Surrogate-model predictions

ML-predicted HSE06 predicts that an interstitial Fe atom and an interstitial N atom side by side in rhombohedral LaAlO3 has a fixed-charge binding energy (q = 0) of 0.81 eV.
ML-predicted HSE06 predicts that a nearest-neighbor pair of a missing Zr atom and Se in place of one O atom in monoclinic ZrO2 has a binding energy for Se_O(0) + v_Zr(0) → Se_O–v_Zr(0) of 4.41 eV.
surrogate HSE06 predicts that As occupying one Si site directly beside Pt occupying one Si site in 4H-SiC (P63mc) (remark: shallow levels aren't counted) has a -1/-2 level relative to the VBM of 2.78 eV.
ML-estimated HSE06 gives substitutional bismuth on the silicon sublattice next to a chlorine interstitial in silicon (remark: shallow levels aren't counted) a position of the +2/0 level above the VBM of 0.61 eV.
ML-predicted HSE06 gives a Sr_Si substitution beside B on the Si site in zircon-type HfSiO4 a binding energy (positive if they attract) (B_Si(0) + Sr_Si(+2) → B_Si–Sr_Si(+2)) of 1.51 eV.
ML-r2SCAN predicts that the Ni_Al-V_Al pair in fcc Al has an energy barrier for diffusion (excluding formation) of 0.93 eV.
surrogate HSE06 gives Sb on Ga's site next to Si on N's site in wurtzite GaN a binding energy with the Fermi level at mid-gap of 1.54 eV.
estimated HSE06 predicts that the first-neighbour pair formed by Be on the Si sublattice and one Mg atom in place of a host Si atom in quartz (SiO2) (P3221) has a complex binding energy for total charge -4 of -2.76 eV.
ML-estimated HSE06 gives Ti substituting for W adjacent to F at a site normally held by S in tungstenite (WS2) (P63/mmc) a binding energy (Fermi level at the conduction band's bottom) of 0.85 eV.
ML-HSE06 predicts that N at a site normally held by O paired with P on the Hf sublattice at nearest-neighbour distance in HfO2 (Pca21) (remark: shallow levels aren't counted) has a (+4/+2) level measured from the valence band maximum of 1.82 eV.
estimated HSE06 gives the In_Ge-Pt_Ge pair in α-Ge a binding energy, neutral complex from neutral partners of 0.77 eV.
ML-estimated r2SCAN gives vacancy-assisted Li on Pt sites (with V_Pt) in fcc Pt an energy barrier for diffusion (excluding formation) of 1.03 eV.
ML-r2SCAN gives Ta-site Cr with an adjacent Ta vacancy in rock-salt TaC a migration energy of 4.73 eV.
surrogate HSE06 gives Pd_int^+2 in Si2N2O (Cmc21) (orthorhombic) a long-range migration barrier of 0.57 eV.
surrogate HSE06 predicts that In on B's site next to O on N's site in h-BN (remark: shallow levels aren't counted) has a location of ε(0/-1) above the valence band edge of 3.87 eV.
ML-estimated HSE06 gives interstitial F adjacent to interstitial F in diamond (C) (remark: shallow levels aren't counted) a ε(-1/-2) measured down from the conduction band edge of 4 eV.
ML-r2SCAN gives Ge interstitial with charge 0 in Y3Al5O12 (garnet) a diffusion barrier of 0.58 eV.
surrogate HSE06 gives a complex of aluminum substituting for scandium and a chlorine atom occupying an oxygen site in cubic Sc2O3 (Ia-3) a binding energy (positive if they attract) (between neutral defects) of 1.05 eV.
ML-estimated HSE06 gives an iron atom at an interstitial site beside rhenium at a gallium site in monoclinic Ga2O3 (remark: shallow levels aren't counted) a ε(+1/0) measured down from the conduction band edge of 0.48 eV.
ML-HSE06 predicts that yttrium at a boron site beside arsenic substituting for boron in cubic BAs (F-43m) has a binding energy at E_F = mid-gap of 0.03 eV.
ML-predicted HSE06 gives Sb migration by the interstitial mechanism in SnO (P4/nmm) (tetragonal, charge +1) a migration barrier of 0.79 eV.
estimated HSE06 predicts that substitutional Sc on the Zn site directly beside an interstitial Zn atom in wurtzite ZnO has a complex binding energy, Sc_Zn(+1) + Zn_i(+2) → Sc_Zn–Zn_i(+3) of -0.93 eV.
ML-predicted HSE06 predicts that C at a site normally held by S next to one Si atom in place of a host Mo atom in molybdenite (MoS2) (P63/mmc) has an energy released by the reaction C_S(0) + Si_Mo(0) → C_S–Si_Mo(0) of 0.81 eV.
estimated r2SCAN gives Ta migration by the interstitial mechanism in ZnTe (F-43m) (zinc-blende, charge +3) a migration barrier of 1.54 eV.